Learned estimates of DFT results for materials that may not exist (not simulated directly)

Formula  Theory  Remark  n-type SBH [eV]
P63/mmc C(0001) on Pbcn MgTe2O5(010)  ML-r2SCAN+rVV10 with HSE06 band edges  this method failed a lab check  1.33
TmTl(111) [Pm3̄m] on top of GaN(100) [F4̄3m]  ML-r2SCAN+rVV10 with HSE06 band edges  this method failed a lab check; 4f levels left out  0.85
CaAg(111) [Cmcm] on top of CaWO₄(101) [I4₁/a]  ML-r2SCAN+rVV10 with HSE06 band edges  this method failed a lab check  0.52
Sb₂Te(0001) [P3̄m1] on top of PrNbO₄(010) [C2/c]  ML-r2SCAN+rVV10 with HSE06 band edges  this method failed a lab check; 4f levels left out  1.56
Fm-3m ThN(100) on F-43m ZnTe(110)  ML-r2SCAN+rVV10 with HSE06 band edges  this method failed a lab check  0.87
RuO₂(100) [P4₂/mnm] on top of OsAs₂(001) [Pnnm], fit 2  ML-r2SCAN+rVV10 with HSE06 band edges  this method failed a lab check  0.79
Pt(111) [Fm3̄m] on top of CdS(112̄0) [P6₃mc]  ML-r2SCAN+rVV10 with HSE06 band edges  this method failed a lab check  0.32
NbPd₃(001) [I4/mmm] on top of CsPbBr₃(100) [Pm3̄m]  ML-r2SCAN+rVV10 with HSE06 band edges  this method failed a lab check  0.48